Estimates, from a fitted model

Columns: ML-estimated thermal conductivity [W/(m K)]; ML-estimated formation enthalpy [eV atom⁻¹]; ML-estimated atomic volume [Å³]; ML-estimated characteristic Debye temperature [K]
Ga0.1In0.9As: 9 -0.30 27.3 248
AlEu$_3$SiO$_8$: 3.8 -3.4 12.51 436
TmSbRh: 11 -1.0 20.4 249
Os$_2$VGa: 20 -0.31 13.64 381
Zn4Cd3Ga6Te16: 1.8 -0.49 30.2 195
Ta$_{0.107}$Nb$_{0.963}$O$_2$: 2.5 -2.8 11.86 545
lead(IV) sulfide: 1.5 -0.36 23.6 206
MnTlO$_4$: 3.2 -1.3 13.22 280
lanthanum gadolinium oxide: 2.1 -3.8 15.52 384
Sc0.21Yb1.79Si2O7: 4.2 -3.5 12.40 501
LiF$_{0.95}$O$_{0.05}$: 11 -3.2 8.15 708
AuS: 4.1 -0.04 21.0 143
ZnN: 8 0.10 11.24 447
HgAg$_2$GeS$_4$: 0.51 -0.30 22.7 204
In$_{1.97}$Sn$_{0.03}$O$_3$: 9 -1.9 12.84 420
LaIn$_2$AgO$_6$: 2.8 -1.9 13.42 366
KBiSeO: 0.9 -1.1 24.3 190
CuFeLuCaO$_5$: 4.3 -2.5 11.43 417
Ba0.69Sr0.31F2: 3.1 -4.2 18.59 302
Y2Zn3S6: 2.0 -1.6 21.8 312
Ga$_2$Cs$_3$Cl$_9$: 0.64 -1.9 31.8 135
Sb$_2$Os$_3$: 12 0.13 17.45 276
Ba$_{0.75}$La$_{0.001}$F$_{2.25}$: 1.6 -3.3 15.63 257
V$_2$TiNa$_2$S$_3$O$_{17}$: 2.2 -2.1 12.84 421
AgCu$_4$Nd$_2$As$_5$: 13 -0.60 18.42 262
PbAlBa$_2$F$_9$: 1.0 -3.6 15.17 280
Hf0.22Ti0.78Fe0.008PbO3: 1.6 -2.6 13.11 303
CdSi$_{0.38}$Sn$_{0.62}$P$_2$: 4.2 -0.23 23.4 313
MoCl$_2$O$_2$: 2.1 -1.5 21.0 216
CoGa$_2$LiP$_3$H$_4$O$_{14}$ (C2/c): 2.2 -2.1 10.04 514
In0.8Ga0.2Te: 0.79 -0.38 30.4 167
Nd$_2$Rb$_3$Br$_9$: 0.49 -2.2 35.8 137